Surrogate-model predictions:

Compound; Space group; Theory; Smallest intraband plasma frequency [eV]
In-Pd-Zn compound In2Pd9Zn; #123; ML-r2SCAN meta-GGA; 4.47
Ca-Ag-Au compound Ca5Ag2Au; #140; ML-r2SCAN meta-GGA; 2.96
W-Au compound WAu2; #123; ML-r2SCAN meta-GGA; 4.50
Sn-Bi-Ru-Rh compound SnBi18Ru6Rh2; #12; ML-r2SCAN meta-GGA; 1.56
TiAuTe5; Cmcm; ML-r2SCAN+rVV10; 0.75
Ni-Ca compound Ni5Ca4; #139; ML-r2SCAN meta-GGA; 2.16
Ga-In compound Ga3In11; #71; ML-r2SCAN meta-GGA; 6.55
GeSi3Ta3V3Y2; #10; ML-r2SCAN meta-GGA; 1.75
Hf3AlN (hafnium aluminum nitride); #63; ML-r2SCAN meta-GGA; 2.33
Cu-Ga-Zn compound CuGaZn; #129; ML-r2SCAN meta-GGA; 7.68
Cu3Ga3Ge7Pd2U3; #6; ML-r2SCAN meta-GGA; 1.36
La-Pt-Ga compound La2PtGa7; #109; ML-r2SCAN meta-GGA; 2.49
Hf4Mo2O (hafnium molybdenum oxide); #166; ML-r2SCAN meta-GGA; 2.71
PdNi3Te8 (palladium nickel telluride); #12; ML-r2SCAN+rVV10; 3.83
Pd-Ni-Pt compound PdNiPt3; #63; ML-r2SCAN meta-GGA; 3.87
W4MoCr5; P4/mmm; ML-r2SCAN meta-GGA; 4.68
Hf3Al; Immm; ML-r2SCAN meta-GGA; 2.68
CoCuGe (cobalt copper germanide); #194; ML-r2SCAN meta-GGA; 2.78
Ni5ZrPt6; Immm; ML-r2SCAN meta-GGA; 3.70
MnRh4Al2Ge; P4/mmm; ML-r2SCAN meta-GGA; 3.65
Ir-Au-Zn compound Ir2AuZn3; #123; ML-r2SCAN meta-GGA; 5.03
Sc-Pd-Cu compound Sc2PdCu; #123; ML-r2SCAN meta-GGA; 5.56
LaIrC (lanthanum iridium carbide); #131; ML-r2SCAN meta-GGA; 2.87
MoN; P63/mmc; ML-r2SCAN meta-GGA; 5.64
Sr-La-Ni compound SrLaNi2; #160; ML-r2SCAN+rVV10; 2.31
Sc-Ti-Ir compound Sc2TiIr; #63; ML-r2SCAN meta-GGA; 1.73
Pt2ZnO6; P42/mnm; ML-r2SCAN meta-GGA; 1.11
CaPd; P63/mmc; ML-r2SCAN meta-GGA; 3.80
KNaHgGe (potassium sodium mercury germanide); #15; ML-r2SCAN meta-GGA; 0.50
La-Y-Au compound LaYAu2; #38; ML-r2SCAN meta-GGA; 3.15
BaRaAlGaPd4; P4/nmm; ML-r2SCAN meta-GGA; 2.01
CaAu6Ge4 (calcium gold germanide); #187; ML-r2SCAN meta-GGA; 4.11